# A fitted model's guesses for materials that may not exist

ML-r2SCAN run on orthorhombic W6B4Co (Pbam) finished: plasma frequency = 3.2 eV